A fitted model's guesses for possibly hypothetical materials (not simulated directly).

ML-r²SCAN gives SnTi3C [Pm-3m, no. 221] a mean linear thermal expansion at 300 K of 7 ppm/K.

ML-r²SCAN predicts that Y6Ac4O15 [Ia-3, no. 206] has a mean linear thermal expansion at 300 K of 7 ppm/K.

ML-r²SCAN predicts that C7H8AgN5O3 [P-1] has a mean linear thermal expansion at 300 K of 20 ppm/K.

ML-r²SCAN, quasi-harmonic to first order gives YOF [R-3m, no. 166] a mean linear thermal expansion at 300 K by r2SCAN of 11 10⁻⁶/K.

ML-r²SCAN gives Co4Ta5P4 [I4/m, no. 87] a mean linear thermal expansion at 300 K of 7 ppm/K.

ML-r²SCAN, quasi-harmonic to first order gives Sn2CuZnSr2Ba [Pn-3, no. 201] a mean linear thermal expansion at 300 K by r2SCAN of 16 10⁻⁶/K.

ML-r²SCAN, quasi-harmonic to first order predicts that VSr [Pnma] has a mean linear thermal expansion at 300 K by r2SCAN of 17 10⁻⁶/K.

ML-r²SCAN predicts that Ni5B3 [Pnma, no. 62] has a mean linear thermal expansion at 300 K of 10 ppm/K.

ML-r²SCAN gives Rb2Tl2GeS4 [Pa-3] a mean linear thermal expansion at 300 K of 27 ppm/K.

ML-r²SCAN+rVV10, quasi-harmonic to first order gives AgLaSrSe2S [Cmcm, no. 63] a mean linear thermal expansion at 300 K by r2SCAN of 15 10⁻⁶/K.

ML-r²SCAN, quasi-harmonic to first order predicts that Ti2MgGa3 [P4/mmm, no. 123] has a mean linear thermal expansion at 300 K by r2SCAN of 14 10⁻⁶/K.

ML-r²SCAN+rVV10, quasi-harmonic to first order gives Bi9Zn2Zr3Ca5 [P3m1, no. 156] a mean linear thermal expansion at 300 K by r2SCAN of 14 10⁻⁶/K.

ML-r²SCAN+rVV10, quasi-harmonic to first order gives Hf3Ag4Zn2 [Cccm] a mean linear thermal expansion at 300 K by r2SCAN of 12 10⁻⁶/K.

ML-r²SCAN, quasi-harmonic to first order gives ScB2 [P6/mmm, no. 191] a mean linear thermal expansion at 300 K by r2SCAN of 6 10⁻⁶/K.

ML-r²SCAN predicts that CuPt2 [P-3m1, no. 164] has a mean linear thermal expansion at 300 K of 10 ppm/K.

ML-r²SCAN, quasi-harmonic to first order gives Pm3Ag20Ge6 [Fm-3m] a mean linear thermal expansion at 300 K by r2SCAN of 21 10⁻⁶/K.

ML-r²SCAN, quasi-harmonic to first order predicts that Ga2InHf [P-4m2, no. 115] has a mean linear thermal expansion at 300 K by r2SCAN of 13 10⁻⁶/K.

ML-r²SCAN, quasi-harmonic to first order predicts that Zr3BeCeN6 [P21/m, no. 11] has a mean linear thermal expansion at 300 K by r2SCAN of 8 10⁻⁶/K.

ML-r²SCAN predicts that Mg16Ru7Sc6 [Fm-3m, no. 225] has a mean linear thermal expansion at 300 K of 12 ppm/K.

ML-r²SCAN, quasi-harmonic to first order gives Gd2RaO4 [Pnma, no. 62] a mean linear thermal expansion at 300 K by r2SCAN of 10 10⁻⁶/K.

ML-r²SCAN gives Li3NbO4 [C2/c] a mean linear thermal expansion at 300 K of 20 ppm/K.

ML-r²SCAN, quasi-harmonic to first order gives Nb2N [Pnma] a mean linear thermal expansion at 300 K by r2SCAN of 5 10⁻⁶/K.

ML-r²SCAN, quasi-harmonic to first order predicts that NaMg4Bi3 [R-3m] has a mean linear thermal expansion at 300 K by r2SCAN of 22 10⁻⁶/K.

ML-r²SCAN+U predicts that NbFeO4 [P212121, no. 19] has a mean linear thermal expansion at 300 K of 6 ppm/K.